Learned estimates of DFT results for possibly hypothetical materials (not simulated directly).

- ScAl2As (P4/mmm): ML-DFT-r2SCAN elastic constant (C11) 146 GPa
- tetragonal Mn$_2$BeCrSnO$_8$ (P4$_2$nm): ML-r2SCAN+U and PBEsol+U elastic constant (C11) 328 GPa
- tetragonal BaCo$_2$Si$_2$ (I4/mmm): ML-DFT-r2SCAN elastic constant (C11) 177 GPa
- rhombohedral Zn$_3$Ni$_3$P$_3$N (R$\bar{3}$): ML-r2SCAN+rVV10 elastic constant (C11) 214 GPa
- triclinic ScTiMoPWN (P$\bar{1}$): ML-DFT-r2SCAN elastic constant (C11) 363 GPa
- HfNbGe4 (Amm2): ML-DFT-r2SCAN elastic constant (C11) 249 GPa
- pyrochlore lutetium stannate: ML-DFT-r2SCAN elastic constant (C11) 346 GPa
- tetragonal Ca$_5$Mg$_4$Au (P4/mmm): ML-DFT-r2SCAN elastic constant (C11) 37 GPa